Properties predicted by machine learning (not simulated directly)

The (101̄0) surface plane of W₂Be₁₇ (P6₃/mcm, no. 193) was studied in ML-RPBE, where its RPBE adsorption energy of N equals -1.61 eV.

Within ML-r2SCAN, Fe₂O (Fd3̄m, no. 227) is found to have a resistivity ρ at 300 K of 46.0 μΩ cm.

Within ML-r2SCAN, the (0001) surface of Y5B (P-3m1) is found to have an electron work function of 3.37 eV.

S substituting for O in SrMoO₄ (P2₁/c, no. 14) was studied in ML-r²SCAN with HSE06 band edges (remark: further charges may be stable), where its transition level ε(+1/0) measured from the VBM equals 1.91 eV.